Estimates for ideal, clean interfaces

Within ML-r2SCAN+rVV10, P-6m2 NbN(10-12) on Cmcm ZrGe2(010) is found to have an interface separation energy of 3.8 J m-2.